Machine-learning estimates for materials that may not exist:

According to ML-r2SCAN, Se4Bi (C2/m, #12) has an estimated bandgap of 0.00 eV.
According to ML-r2SCAN, Dy2PtAu (Amm2) (remark: 4f levels left out) has an estimated bandgap of 0.00 eV.
According to ML-r2SCAN, Ca2Sc6Al2In4Ni17 (P4mm, #99) has an estimated bandgap of 0.00 eV.
According to ML-r²SCAN+rVV10, CoSc2VS6 (P21/m) has an estimated bandgap of 0.09 eV.
At the ML-r²SCAN+rVV10 level, C10H10Cu2S2 (P-1, #2) shows an estimated bandgap of 2.13 eV.
According to ML-r2SCAN, ordered Zr1.5Ti1.5Pb2O8 (P6_322, #182) has an estimated bandgap of 2.66 eV.
At the ML-r²SCANh level, Rb4LuFe(IO3)10 (C2, #5) shows an estimated bandgap of 3.53 eV.
At the ML-r2SCAN level, LaZn2Ga (P63/mmc) shows an estimated bandgap of 0.00 eV.
According to ML-r2SCAN, Mg2Pt3Zn (R-3m) has an estimated bandgap of 0.00 eV.
According to ML-r²SCAN+rVV10, In2Cu6Sb6Pd3 (P4/mmm, #123) has an estimated bandgap of 0.00 eV.
At the ML-r2SCAN level, YScFe2NAl (Cm) shows an estimated bandgap of 0.00 eV.
According to ML-r²SCAN+rVV10, CsKNaBP2 (C2/m, #12) has an estimated bandgap of 2.10 eV.